Estimated by a model fitted to DFT

crystal	case	method	result
4H-SiC	B_Si substitution paired with fluorine substituting for carbon	surrogate HSE06	energy gain upon B_Si(-1) + F_C(+1) → B_Si–F_C(0) 1.64 eV
Si	interstitial F next to interstitial vanadium	ML-hybrid DFT (HSE06)	complex binding energy (Fᵢ⁺¹ + vanadiumᵢ⁺¹ → (Fᵢ-vanadiumᵢ)⁺², isolated defects minus complex) 0.42 eV